Estimated by a model fitted to DFT

At the surrogate HSE06 level, Re on Hf's site next to interstitial H in polar orthorhombic HfO2 shows a binding energy (Fermi level at the host's own trapped hole's level) of -0.31 eV.

At the estimated HSE06 level, a nearest-neighbor pair of an Y atom occupying a B site and N substituting for B in h-BN shows a binding energy (attraction positive) for N_B(0) + Y_B(0) → N_B–Y_B(0) of 1.26 eV.

According to ML-predicted HSE06, the H_i defect and the Cu interstitial side by side in C (Fd-3m) has a defect-pair binding energy for Cu_i(0) + H_i(-1) → Cu_i–H_i(-1) of 1.16 eV.

According to estimated HSE06, O replacing an Al atom beside a Fe atom occupying an Al site in theta-Al2O3 has a complex binding energy for total charge 0 of 0.54 eV.

According to estimated HSE06, one F atom in place of a host O atom immediately neighbouring the Zn_Si substitutional defect in hafnon, HfSiO4 has a binding energy (attraction positive) for F_O(+1) + Zn_Si(-1) → F_O–Zn_Si(0) of 1.42 eV.

At the surrogate HSE06 level, substitutional F on the Se site and a single Al atom replacing W on neighbouring sites in 2H-WSe2 shows a binding energy of the pair in charge state -1 of 1.86 eV.

According to ML-HSE06, Sc on C's site next to interstitial O in 4H-SiC has an energy released by the reaction Sc_C(+2) + O_i(+1) → Sc_C–O_i(+3) of 1.75 eV.

According to ML-estimated HSE06, one S atom in an interstitial position with a vacancy left by a missing Zn atom as its nearest neighbour in sphalerite (ZnS) has a binding energy of the pair in charge state +1 of 2.37 eV.

According to surrogate HSE06, a vacancy on the O site beside Br at an O site in HfZrO4 (Pc) (an ordered alloy) has a reaction energy gain for Br_O(-1) + v_O(0) → Br_O–v_O(-1) of 0.86 eV.

At the ML-predicted HSE06 level, As on Ga's site next to W on Ga's site in zinc-blende GaAs shows a binding energy (positive if they attract) (Fermi level at mid-gap) of 0.2 eV.

According to estimated HSE06, Sr on Si's site next to interstitial H in α-quartz SiO2 has a reaction energy gain for Sr_Si(0) + H_i(+1) → Sr_Si–H_i(+1) of 2.14 eV.

According to ML-predicted HSE06, La on In's site next to Ti on In's site in zinc-blende InP has a binding energy (positive if they attract) (La_In(0) + Ti_In(0) → La_In–Ti_In(0)) of 0.09 eV.

At the ML-HSE06 level, the P_Ga-F_i pair in wurtzite GaN shows a E_B (neutral) of 3.27 eV.

According to ML-estimated HSE06, Pd on Si's site next to Te on Si's site in Si-I has a binding energy (positive if they attract) (Pd_Si(0) + Te_Si(+2) → Pd_Si–Te_Si(+2)) of 0.85 eV.

At the ML-HSE06 level, the Be_Al-Si_N complex in wurtzite AlN (P63mc) shows a stabilization energy of the pair in Be_Al(-1) + Si_N(+2) → Be_Al–Si_N(+1) of 2.42 eV.

At the ML-estimated HSE06 level, a nearest-neighbor pair of interstitial N and Cu at a Zn site in zincite (ZnO) shows a pair binding energy at total charge -1 of 0.52 eV.

According to ML-DFT-HSE06, a vanadium interstitial paired with an In-on-Ga substitution in β-gallia has an association energy for neutral pair from neutral constituents (energy cost of separating the pair) of 0.16 eV.

At the estimated HSE06 level, a Ta_Y substitution beside As at an O site in cubic Y2O3 (Ia-3) shows a binding energy, neutral complex from neutral partners of 3.35 eV.

According to ML-predicted HSE06, the Na_Si-Zr_Si pair in β-Si3N4 (P63/m) has a binding energy (positive if they attract) (Na_Si(+1) + Zr_Si(0) → Na_Si–Zr_Si(+1)) of 0.58 eV.

According to surrogate HSE06, La occupying one Sn site and the B-on-Sn substitution on neighbouring sites in litharge-type SnO has a binding energy evaluated at the valence band's top of 0.38 eV.

At the ML-HSE06 level, C on O's site next to P on Mg's site in MgO (Fm-3m) shows a binding energy (positive if they attract) (C_O(0) + P_Mg(+2) → C_O–P_Mg(+2)) of 3.57 eV.

At the ML-HSE06 level, the nearest-neighbour pair of Ni occupying one Zr site and one Ge atom in place of a host Zr atom in monoclinic ZrO2 (P21/c) shows a complex binding energy, Ge_Zr(0) + Ni_Zr(0) → Ge_Zr–Ni_Zr(0) of 0.45 eV.

According to ML-HSE06, interstitial N next to interstitial Na in 2H-MoS2 has a binding energy associated with N_i(-1) + Na_i(+1) → N_i–Na_i(0) of 0.92 eV.

At the ML-HSE06 level, a single C atom replacing W immediately neighbouring Se substituting for S in bulk 2H-WS2 shows a binding energy (positive if they attract) (between neutral defects) of 0.14 eV.

According to ML-HSE06, Si occupying one O site next to a vacant O site in rutile TiO2 (P42/mnm) has a defect-pair binding energy for Si_O(+6) + v_O(+2) → Si_O–v_O(+8) of 0.07 eV.

At the ML-HSE06 level, a nearest-neighbor pair of N replacing a P atom and In on the Ga site in zinc-blende GaP (F-43m) shows an association energy for In_Ga(0) + N_P(0) → In_Ga–N_P(0) of 0.25 eV.

At the surrogate HSE06 level, a nearest-neighbor pair of P at a Zn site and Ge at a Zn site in crystalline InGaZnO4, with Ga and Zn ordered in rows shows a binding energy for Ge_Zn(+2) + P_Zn(+1) + e⁻ → Ge_Zn–P_Zn(+2) of -0.32 eV.

According to ML-predicted HSE06, a complex of N replacing an O atom and a Cr_i interstitial in zircon-type ZrSiO4 has an energy gain upon N_O(-1) + Cr_i(0) → N_O–Cr_i(-1) of 0.5 eV.

At the ML-predicted HSE06 level, the V_Zn-Fe_i pair in cubic ZnSe shows an energy gain upon v_Zn(0) + Fe_i(+1) → v_Zn–Fe_i(+1) of 1.58 eV.